Estimates for ideal, clean interfaces

Task: estimate the surrogate r2SCAN+rVV10 result for F-43m NiMnSb(111) deposited on Pnma Co2Si(101).
Answer: work of separation 4.1 J m-2

Q: What does surrogate r2SCAN+rVV10 give for Pnma Co2Si(001) deposited on Imm2 Cu2SnTe3(101)?
A: The work of separation is 2.1 J m-2.

Q: What does surrogate r2SCAN+rVV10 give for Fm-3m Rh(100) deposited on R32 Ni3Se2(10-11)?
A: The work of separation is 2.8 J m-2.

Q: What does surrogate r2SCAN+rVV10 give for I4/mmm HfH2(112) on I41md NbP(001)?
A: The work of separation is 3.7 J m-2.

Task: estimate the surrogate r2SCAN+rVV10 result for Fm-3m Ag(111) on Pm-3m SrMg(100).
Answer: work of separation 1.7 J m-2

Task: estimate the surrogate r2SCAN+rVV10 result for Pbam Bi2Al4O9(010) deposited on Fm-3m LiBr(100).
Answer: work of separation 0.2 J m-2

Task: estimate the surrogate r2SCAN+rVV10 result for Fd-3m ZrW2(100) on Fm-3m CaS(100) (remark: this method failed a lab check: work of separation).
Answer: work of separation 1.4 J m-2

Q: What does surrogate r2SCAN+rVV10 give for Pm-3m NdHg(110) deposited on Pm-3m VTc(111)?
A: The work of separation is 3.2 J m-2.

Task: estimate the surrogate r2SCAN+rVV10 result for C2/m In2Ge2O7(010) deposited on Pmn2_1 Ag3PS4(010).
Answer: work of separation 0.6 J m-2

Task: estimate the surrogate r2SCAN+rVV10 result for P6_3mc AlN(10-10) deposited on Fddd Ag2SeO4(001).
Answer: work of separation 1.9 J m-2

Q: What does surrogate r2SCAN+rVV10 give for P6_3/mmc Hf(10-10) deposited on P6_3/m Ba4Ta2O9(0001) (remark: this method failed a lab check: work of separation)?
A: The work of separation is 1.2 J m-2.

Task: estimate the surrogate r2SCAN+rVV10 result for I4_1/amd Sn(101) deposited on P4_2/nmc Nb4O5(201).
Answer: work of separation 1.4 J m-2

Q: What does surrogate r2SCAN+rVV10 give for F-43m TaRuSb(110) on I-42d AgGaTe2(110)?
A: The work of separation is 2 J m-2.

Task: estimate the surrogate r2SCAN+rVV10 result for Pnma SrRuO3(010) deposited on Amm2 BaTiO3(100) (remark: this method failed a lab check: work of separation).
Answer: work of separation 3 J m-2

Task: estimate the surrogate r2SCAN+rVV10 result for Pnma MoO3(100) deposited on P2_1/c La2SiO5(100).
Answer: work of separation 0.5 J m-2

Q: What does surrogate r2SCAN+rVV10 give for P6_3/mmc Zr2InN(0001) deposited on F-43m LiAlSi(110) (remark: this method failed a lab check: work of separation)?
A: The work of separation is 2.9 J m-2.